PdMg3 (No. 139), neutral Mg vacancy (V(Mg)), Mg-rich; ML-r2SCAN; ΔE_f: 1.0 eV
SnTe3 (No. 166), neutral Sn vacancy (V(Sn)), Sn-rich; ML-r²SCAN+rVV10; ΔE_f: 0.8 eV
FrFe(SeO4)2 (R-3), neutral O vacancy, O-rich; ML-r²SCAN+U; ΔE_f: 1.4 eV
BaNiO3 (No. 166), neutral O vacancy (V(O)), O-rich; ML-r2SCAN; ΔE_f: 0.7 eV
Mg3MnN3 (No. 1), neutral N vacancy (V(N)), N-rich; ML-r2SCAN; ΔE_f: 1.7 eV
YNi4In3O14 (No. 166), neutral O vacancy (V(O)), O-rich; ML-r²SCAN+U; ΔE_f: 1.2 eV
Ca2PbGeS4 (No. 121), neutral S vacancy (V(S)), S-rich; ML-r2SCAN; ΔE_f: 2.6 eV
SnO (No. 62), neutral Sn vacancy (V(Sn)), Sn-rich; ML-r²SCAN+rVV10; ΔE_f: 2.8 eV
Ti7TaP8 (No. 225), neutral Ta vacancy (V(Ta)), Ta-rich; ML-r2SCAN; ΔE_f: 1.4 eV
NbAuAl (P-6m2), neutral Au vacancy, Au-rich; ML-r2SCAN; ΔE_f: 2.0 eV
MgGePS (R3m), neutral Mg vacancy, Mg-rich; ML-r2SCAN; ΔE_f: 3.3 eV
BaMg2As2 (P-3m1), neutral As vacancy, As-rich; ML-r2SCAN; ΔE_f: 4.2 eV
LaFe2PbN (Cmcm), neutral Fe vacancy, Fe-rich; ML-r2SCAN; ΔE_f: 0.4 eV
ThAg3Zn2 (P6/mmm), neutral Ag vacancy, Ag-rich; ML-PBEsol; ΔE_f: 1.0 eV
K3CuF6 (P21/c), neutral F vacancy, F-rich; ML-r2SCAN; ΔE_f: 2.5 eV
In2O5 (No. 9), neutral O vacancy (V(O)), O-rich; ML-r²SCAN+rVV10; ΔE_f: 0.2 eV
TlRhMo2O8 (No. 164), neutral O vacancy (V(O)), O-rich; ML-r2SCAN; ΔE_f: 4.1 eV
CuSnAsO6 (No. 102), neutral O vacancy (V(O)), O-rich; ML-r²SCAN+U; ΔE_f: 1.3 eV
Mn2HfAl (Fm-3m), neutral Mn vacancy, Mn-rich; ML-r2SCAN; ΔE_f: 1.2 eV
BaMoN (No. 129), neutral N vacancy (V(N)), N-rich; ML-r2SCAN; ΔE_f: 3.4 eV
Sr3Ta4O12 (No. 204), neutral Sr vacancy (V(Sr)), Sr-rich; ML-r2SCAN; ΔE_f: 2.4 eV
SrB4O7 (No. 31), neutral B vacancy (V(B)), B-rich; ML-r2SCAN; ΔE_f: 9.8 eV
AuScSnS3 (No. 63), neutral Au vacancy (V(Au)), Au-rich; ML-r2SCAN; ΔE_f: 0.5 eV
YScAsSe (No. 160), neutral Se vacancy (V(Se)), Se-rich; ML-r2SCAN; ΔE_f: 4.6 eV